Machine-learning estimates for materials that may not exist (not calculations).

formula  space group  theory  longitudinal wave speed cL [km s⁻¹]
AlIrSb4  P4/mmm  ML-DFT (r2SCAN)  4.15